Machine-learning estimates, not calculations

According to ML-r2SCAN+rVV10, the SrSn2As2(0001)/MoSi2(101) interface has an ideal work of separation of 1.07 J m-2.
According to ML-r2SCAN+rVV10, the RbLaO2(0001)/TlInS2(0001) interface has an ideal work of separation of 0.87 J m-2.
At the ML-r2SCAN+rVV10 level, the HoRh(100)/HfRu(100) interface shows an ideal work of separation of 5.12 J m-2.
At the ML-r2SCAN+rVV10 level, the Tc(10-11)/BaS3(101) interface (remark: this method failed a lab check: work of separation) shows an ideal work of separation of 3.17 J m-2.
According to ML-r2SCAN+rVV10, Cmce KO(010) on Pm-3m Ca3PN(100) has an ideal work of separation of 0.83 J m-2.
According to ML-r2SCAN+rVV10, an Au(111)/spinel-type ZnAl2O4(001) stack (remark: this method failed a lab check: a work of adhesion's change between two substrates) has an ideal work of separation of 0.78 J m-2.
According to ML-r2SCAN+rVV10, the Y2C3(110)/ZnSnAs2(110) interface (remark: this method failed a lab check: work of separation) has an ideal work of separation of 2.09 J m-2.
At the ML-r2SCAN+rVV10 level, the FeAl3Si2(110)/NbRh3(111) interface shows an ideal work of separation of 4.26 J m-2.